Estimated by a model fitted to DFT

Formula	Symmetry	System	Method	Result
bulk hexagonal BN	-	complex of interstitial Mn and a single Mn interstitial at nearest-neighbour separation	estimated HSE06	association energy for Mn_i(-1) + Mn_i(0) → Mn_i–Mn_i(-1) 1.4 eV
HfZrO4	Pc	Na_Hf-V_Zr pair, an ordered alloy	ML-predicted HSE06	defect-pair binding energy for Na_Hf(-1) + v_Zr(0) → Na_Hf–v_Zr(-1) 1.45 eV
monoclinic HfO2	-	Cr at an interstitial site and substitutional Si on the Hf site side by side	estimated HSE06	binding energy with the Fermi level at mid-gap 1.44 eV
germanium	-	S_Ge-Te_Ge complex	ML-estimated HSE06	pair binding energy for a Fermi level at the conduction band's bottom 1.67 eV
wurtzite GaN	-	nearest-neighbor pair of Y in place of one Ga atom and Cd replacing a Ga atom	surrogate HSE06	energy lowering upon pairing, Cd_Ga(0) + Y_Ga(0) → Cd_Ga–Y_Ga(0) 0.04 eV
anatase TiO2	-	N on O's site next to interstitial N	ML-predicted HSE06	neutral complex dissociation energy 1.74 eV
zinc-blende ZnS	-	Si on S's site next to Si on Zn's site	estimated HSE06	binding energy of the 0 complex 2.78 eV
rhombohedral LaAlO3	R-3c	one Nb atom in place of a host Al atom as a nearest neighbour of K at a site normally held by La	ML-HSE06	binding energy of the +1 complex 0.46 eV
theta-Al2O3	-	nearest-neighbor pair of a Zr_Al substitution and W replacing an Al atom	ML-estimated HSE06	association energy for W_Al(0) + Zr_Al(+1) → W_Al–Zr_Al(+1) 0.34 eV
zinc-blende SiGe	-	H_i interstitial beside interstitial Cu, an ordered alloy	surrogate HSE06	complex binding energy, Cu_i(+1) + H_i(-1) → Cu_i–H_i(0) 0.9 eV
rutile GeO2	-	O at an interstitial site with substitutional Te on the O site as its nearest neighbour	surrogate HSE06	pair binding energy at total charge 0 0.53 eV
silicon	-	Ag on Si's site next to interstitial Li	ML-predicted HSE06	binding energy for all-neutral constituents 1.2 eV
bulk 2H-MoS2	-	Cl on S's site next to La on Mo's site	estimated HSE06	complex binding energy for total charge -1 0.44 eV
MgO	Fm-3m	Lu_Mg-Sr_Mg complex	estimated HSE06	equilibrium binding energy at mid-gap -0.03 eV
sphalerite ZnSe	-	Hf atom occupying a Zn site next to a Cu interstitial	estimated HSE06	binding energy of the neutral pair 0.85 eV
wurtzite ZnO	-	nearest-neighbor pair of interstitial Cu and O on the Zn site	surrogate HSE06	complex binding energy for total charge 0 2.72 eV
zinc-blende GaAs	-	Ag occupying one Ga site with H at an interstitial site as its nearest neighbour	ML-predicted HSE06	energy lowering upon pairing, Ag_Ga(-1) + H_i(+1) → Ag_Ga–H_i(0) 0.9 eV
zinc-blende InP	-	As on In's site next to interstitial Cr	ML-predicted HSE06	binding energy at E_F = mid-gap 0.55 eV
hafnon, HfSiO4	-	W_Si-V_O pair	ML-estimated HSE06	fixed-charge binding energy for W_Si(-1) + v_O(-2) → W_Si–v_O(-3) 2.75 eV
zinc-blende GaP	-	Ni interstitial beside a C_Ga substitution	ML-HSE06	charge-neutral pair binding energy 0.75 eV
4H-SiC	-	Cl on C's site next to Sb on C's site	ML-HSE06	association energy for Cl_C(0) + Sb_C(+1) → Cl_C–Sb_C(+1) 0.08 eV
bulk 2H-WS2	-	P in place of one S atom paired with an Y atom occupying a W site	ML-HSE06	binding energy, neutral complex from neutral partners 0.64 eV
wurtzite AlN	P63mc	Ge substituting for Al paired with an extra, interstitial C atom	ML-estimated HSE06	binding energy (positive if they attract) (Ge_Al(+1) + C_i(-1) → Ge_Al–C_i(0)) 1.03 eV
cubic Sc2O3	Ia-3	nearest-neighbour pair of one Ca atom in place of a host Sc atom and an interstitial C atom	ML-estimated HSE06	stabilization energy of the pair in Ca_Sc(-1) + C_i(+4) → Ca_Sc–C_i(+3) 1.52 eV